{"compound": "Nb6Cr2InB5", "space_group": "No. 65", "method": "ML-r²SCAN, quasi-harmonic to first order", "average linear CTE at room temperature (r2SCAN) [×10⁻⁶ K⁻¹]": 6.2}
{"compound": "Tl2Sn2Te3", "space_group": "No. 15", "method": "ML-r²SCAN+rVV10", "elastic shear modulus [GPa]": 12.5}
{"compound": "ScGaP2", "space_group": "I-42d", "system": "(110) surface, from the bulk band edges", "method": "ML-DFT (r2SCAN)", "valence band maximum below the vacuum level [eV]": 5.12}
{"compound": "YCo5(10-10) deposited on RuAs2(010)", "method": "ML-r²SCAN+rVV10", "remark": "this method failed a lab check", "work of interfacial separation [J m⁻²]": 2.84}
{"compound": "Hf4CuO2", "space_group": "No. 63", "method": "ML-DFT (r2SCAN)", "plasma frequency [eV]": 3.20}
{"compound": "amorphous AsSbS (atomic ratio As:Sb:S = 6:65:29)", "method": "ML-r²SCAN+D3", "remark": "a learned potential made the glass", "energy of formation per atom [eV atom⁻¹]": -0.05}
{"compound": "GaZrNbO6", "space_group": "P-62m", "method": "ML-DFT (r2SCAN)", "average electron effective mass [m_e]": 1.00}
{"compound": "amorphous Al–Mg–O–N (37.1 at.% Al, 7.1 at.% Mg, 41.8 at.% O and 13.9 at.% N)", "method": "ML-r²SCAN+rVV10", "remark": "a learned potential made the glass", "elastic modulus [GPa]": 169}
{"compound": "CaRuO4", "space_group": "No. 4", "system": "neutral vacancy on the O sublattice, O-rich regime", "method": "ML-DFT (r2SCAN)", "E_form [eV]": 1.23}
{"compound": "YB6(110) contact on ZnSe(110)", "method": "ML-r²SCAN+rVV10 with HSE06 band edges", "remark": "this method failed a lab check", "electron barrier height [eV]": 0.81}
{"compound": "Al20Ge4P15", "space_group": "No. 156", "method": "ML-DFT-PBEsol", "enthalpy of formation [eV atom⁻¹]": -0.45}
{"compound": "amorphous Sn28.5In5.8O65.7", "method": "ML-r²SCAN+rVV10", "remark": "a learned potential made the glass", "elastic modulus [GPa]": 126}
{"compound": "Na2PuCl6", "space_group": "P42/mnm", "method": "ML-DFT (r2SCAN)", "effective hole mass [m_e]": 5.9}
{"compound": "Ba3Cr2Se6", "space_group": "No. 167", "method": "ML-DD-r²SCANH", "predicted bandgap energy [eV]": 1.72}
{"compound": "YPtCuGa2", "space_group": "No. 129", "method": "ML-r²SCAN, from the Fermi surface", "mean plasma frequency [eV]": 5.32}
{"compound": "amorphous GeSiS (atomic ratio Ge:Si:S = 31:15:54)", "method": "ML-r²SCAN+D3", "remark": "a learned potential made the glass", "predicted E_gap (excl. tail states) [eV]": 1.99}
{"compound": "amorphous Ca16.1Si14.9Al9.3O59.8", "method": "ML-r²SCAN+rVV10", "remark": "a learned potential made the glass", "ΔE_form [eV atom⁻¹]": -3.23}
{"compound": "ThNi2(0001) deposited on cubic C(100), fit 2", "method": "ML-r²SCAN+rVV10", "remark": "this method failed a lab check", "work of interfacial separation [J m⁻²]": 4.74}
{"compound": "LaScAl2O6", "space_group": "No. 31", "method": "ML-r²SCAN, quasi-harmonic to first order", "average linear CTE at room temperature (r2SCAN) [×10⁻⁶ K⁻¹]": 7.6}
{"compound": "amorphous La20.1Sr13.7Al9O57.3", "method": "ML-r²SCAN with HSE06's shift", "remark": "a learned potential made the glass; this method failed a lab check", "predicted optical band gap (Tauc) [eV]": 4.89}
{"compound": "ordered Ba0.25Sr0.75CrBiO6", "space_group": "No. 2", "method": "ML-r²SCAN+U", "remark": "without LO-TO splitting", "maximum zone-center phonon frequency (no LO-TO splitting) [cm-1]": 931}
{"compound": "ThFe2As2", "space_group": "No. 139", "method": "ML-DFT (r2SCAN)", "elastic shear modulus [GPa]": 45.1}
{"compound": "Ni3Ge2Si", "space_group": "No. 59", "method": "ML-DFT (r2SCAN)", "enthalpy of formation [eV atom⁻¹]": -0.31}
{"compound": "vanadium pentoxide", "space_group": "No. 9", "system": "interstitial H atom", "method": "ML-r²SCAN with HSE06 band edges", "remark": "further charges may be stable", "ε(+/0) − Ev [eV]": 2.57}